Estimated by a model fitted to DFT

When the WC-ended ζ-Fe2N-type ditungsten carbide (110)–nickel monoaluminide (110) interface is calculated with surrogate r2SCAN+rVV10 (remark: this method has passed no lab check, and failed one on pairs that react), the ideal work of separation is 3.3 J/m².
When Cmce KO(010) on Pm-3m Na3OCl(110) is calculated with surrogate r2SCAN+rVV10, the ideal work of separation is 0.85 J/m².
When Fm-3m PbS(111) on P63/mmc GaSe(0001) is calculated with surrogate r2SCAN+rVV10, the ideal work of separation is 0.2 J/m².
We ran surrogate r2SCAN+rVV10 on barium magnesium tungstate (111) (Fm-3m) covered by gadolinium scandate (110) (Pnma) and found that its ideal work of separation is 1.74 J/m².
We ran surrogate r2SCAN+rVV10 on Pnma Co2Si(001) on I41md TaP(103) and found that its ideal work of separation is 3.24 J/m².
When indium phosphate (011) (Cmcm) covered by nickel germanide (001) (Pnma) is calculated with surrogate r2SCAN+rVV10 (remark: this method failed a lab check: work of separation), the ideal work of separation is 1.25 J/m².
We ran surrogate r2SCAN+rVV10 on gallium nitride (110) (F-43m) covered by HgCdTe2(112) (P-4m2) [zincblende (110)] and found that its ideal work of separation is 0.82 J/m².
When copper(111) (Fm-3m) covered by vanadium(111) (Im-3m) is calculated with surrogate r2SCAN+rVV10, the ideal work of separation is 3.39 J/m².
When gallium nitride (10-10) (P6_3mc) covered by lanthanum(100) (Fm-3m) is calculated with surrogate r2SCAN+rVV10 (remark: this method failed a lab check: work of separation), the ideal work of separation is 2.53 J/m².
When barium orthotitanate (001) (P2_1/c) covered by molybdenum diboride (10-14) (R-3m) is calculated with surrogate r2SCAN+rVV10 (remark: this method failed a lab check: work of separation), the ideal work of separation is 1.41 J/m².
When Ta3Al2C(100) (P4_132) covered by thorium mononitride (100) (Fm-3m) is calculated with surrogate r2SCAN+rVV10, the ideal work of separation is 2.84 J/m².
We ran surrogate r2SCAN+rVV10 on Ti3AlC(100) (Pm-3m) covered by ScPd3(111) (Pm-3m) and found that its ideal work of separation is 3.29 J/m².